compound & symmetry & theory & unscreened plasma frequency [eV] \\
\hline
CaLaSi3 & Cmcm, no. 63 & ML-r²SCAN & 3.27 \\